Learned estimates of DFT results for real and hypothetical materials

Compound & Symmetry & Case & Functional & Remark & Result \\
\hline
K3AmF8 & I4/mmm & - & ML-HSE06 & - & predicted band-gap energy 2.59 eV \\
amorphous As50Ti25Nb25 oxide & - & - & ML-r2SCAN+rVV10 & a learned potential made the glass & tensile modulus 62 GPa \\
ordered Sr₀.₅Ca₀.₅ZnB₂O₅ & C2/m & - & ML-r2SCAN & - & hole effective mass 3.5 m0 \\
Y2Mg3Si3 & P63/mcm & (10-12) surface & ML-r2SCAN & - & WF 3.74 eV \\
H₂₃C₁₃BrO & Pm & - & ML-r2SCAN+rVV10 & - & hole effective mass 9.6 m0 \\
Al₄CdSiAg₂Te₇S₃ & P-1 & neutral S vacancy defect, sulfur-rich environment & ML-r2SCAN & - & ΔE_f 2.82 eV \\
ordered AlSb₀.₅P₀.₅ & P-4m2 & paired P-on-Sb and Sb-on-P antisites, charge: 0 & ML-r2SCAN+rVV10 & - & E_f (close antisite pair) -0.25 eV \\
HfGa & F-43m & (211) surface plane & ML-RPBE & - & ΔE_O (RPBE) -2.39 eV \\
Zn₂ZrGeN₄ & Cc & - & ML-r2SCAN & - & static dielectric constant ε_0 13.3 \\
Nb₂PdC & P6₃/mmc & (0001) surface plane & ML-r2SCAN & - & surface energy per unit area 1.97 J m⁻² \\
tetragonal BaTiO₃(100) with a HgCdO₂(11-1) overlayer, coincidence cell 2 & - & - & ML-r2SCAN+rVV10 with HSE06 band edges & - & VBM of HgCdO₂ relative to BaTiO₃ 0.34 eV \\
RbNiCo₂S₄ & P-1 & - & ML-r2SCAN & - & formation energy per atom -0.65 eV per atom \\